Machine-learning estimates, not calculations

## potassium tetrachloropalladate(II) (100) (P4/mmm) covered by Ni2In3 (10-10) (P-3m1)
ML-estimated r2SCAN+rVV10 results
remark: this method failed a lab check: work of separation
work of separation: 0.44 J/m2

## tin niobate (100) (C2/c) covered by PaIr3 (111) (Pm-3m)
ML-estimated r2SCAN+rVV10 results
remark: this method failed a lab check: work of separation
work of separation: 2.24 J/m2